Surrogate-model predictions

Q: What does surrogate r²SCAN+rVV10 give for R3m BaTiO3(11-20) on Fd-3m Co3O4(110)?
A: The work of separation per unit area is 2.4 J m⁻².

Task: estimate the surrogate r²SCAN+rVV10 result for P-3m1 Ta2C(0001) on Fdd2 PtF4(100) (remark: this method failed a lab check: work of separation).
Answer: work of separation per unit area 6.7 J m⁻²

Task: estimate the surrogate r²SCAN+rVV10 result for Fm-3m Ca(111) on R-3m B13C2(01-12).
Answer: work of separation per unit area 3 J m⁻²

Task: estimate the surrogate r²SCAN+rVV10 result for FeSe₂(101) (Pnnm) covered by ScNi₂(111) (Fd3̄m) (remark: this method failed a lab check: work of separation).
Answer: work of separation per unit area 2.6 J m⁻²

Task: estimate the surrogate r²SCAN+rVV10 result for ThP(100) (Fm3̄m) covered by LiGa(110) (Fd3̄m).
Answer: work of separation per unit area 1.2 J m⁻²

Task: estimate the surrogate r²SCAN+rVV10 result for Cmcm TiSi2(010) on Pnma Ca2Ge(001) (remark: this method failed a lab check: work of separation).
Answer: work of separation per unit area 1.6 J m⁻²

Task: estimate the surrogate r²SCAN+rVV10 result for CuInSe₂(110) (I4̄2d) covered by LaSF(001) (P4/nmm).
Answer: work of separation per unit area 0.6 J m⁻²

Task: estimate the surrogate r²SCAN+rVV10 result for Ca(111) on a TaSi₂(0001) substrate (remark: this method has passed no lab check, and failed one on pairs that react).
Answer: interface separation energy 2.4 J m⁻²

Q: What does surrogate r²SCAN+rVV10 give for La(001) on a K-terminated KMgF₃(001) substrate (remark: this method failed a lab check: a work of adhesion's change between two substrates)?
A: The interface separation energy is 0.4 J m⁻².

Task: estimate the surrogate r²SCAN+rVV10 result for Pn-3m Cu2O(110) on R-3m Sr2NBr(10-14).
Answer: work of separation per unit area 1.6 J m⁻²

Q: What does surrogate r²SCAN+rVV10 give for Co₂FeAl(110) (Fm3̄m) covered by Ti₂N(210) (P4₂/mnm)?
A: The work of separation per unit area is 4 J m⁻².

Task: estimate the surrogate r²SCAN+rVV10 result for Fm-3m Al(100) on Pm-3m YPt3(100).
Answer: work of separation per unit area 5.5 J m⁻²

Q: What does surrogate r²SCAN+rVV10 give for CaCN₂(112̄0) (R3̄m) covered by Ru₂Si(001) (Pnma) (remark: this method failed a lab check: work of separation)?
A: The work of separation per unit area is 1.1 J m⁻².

Task: estimate the surrogate r²SCAN+rVV10 result for ZrW₂(100) (Fd3̄m) covered by WSi₂(110) (I4/mmm).
Answer: work of separation per unit area 4.6 J m⁻²

Q: What does surrogate r²SCAN+rVV10 give for TaIr₃(111) (Pm3̄m) covered by TaRu(110) (P4/mmm)?
A: The work of separation per unit area is 5.6 J m⁻².

Q: What does surrogate r²SCAN+rVV10 give for BAs(100) (F4̄3m) covered by Ni₃Si(100) (Pm3̄m) (remark: this method failed a lab check: work of separation)?
A: The work of separation per unit area is 4 J m⁻².

Q: What does surrogate r²SCAN+rVV10 give for Na₃OCl(100) (Pm3̄m) covered by MgPd(110) (Pm3̄m) (remark: this method failed a lab check: work of separation)?
A: The work of separation per unit area is 1.3 J m⁻².

Q: What does surrogate r²SCAN+rVV10 give for SrZrN₂(101̄4) (R3̄m) covered by ThRh₃(110) (Pm3̄m) (remark: this method failed a lab check: work of separation)?
A: The work of separation per unit area is 2.2 J m⁻².

Task: estimate the surrogate r²SCAN+rVV10 result for Cu₂ZnSnS₄(001) (I4̄) covered by In(110) (I4/mmm) (remark: this method failed a lab check: work of separation).
Answer: work of separation per unit area 1.5 J m⁻²

Q: What does surrogate r²SCAN+rVV10 give for Co₂MnSi(110) (Fm3̄m) covered by Rh₂P(110) (Fm3̄m)?
A: The work of separation per unit area is 4.1 J m⁻².

Task: estimate the surrogate r²SCAN+rVV10 result for MoSi₂(001) (I4/mmm) covered by LiTl(110) (Pm3̄m).
Answer: work of separation per unit area 1.7 J m⁻²

Q: What does surrogate r²SCAN+rVV10 give for Zr(0001) (P6₃/mmc) covered by RuO₂(100) (P4₂/mnm)?
A: The work of separation per unit area is 6.4 J m⁻².

Q: What does surrogate r²SCAN+rVV10 give for YB₁₂(100) (Fm3̄m) covered by LaCd(100) (Pm3̄m)?
A: The work of separation per unit area is 3.4 J m⁻².

Task: estimate the surrogate r²SCAN+rVV10 result for Al(001) on SnO2(110) (rutile structure) (remark: this method failed a lab check: a work of adhesion's change between two substrates).
Answer: interface separation energy 2 J m⁻²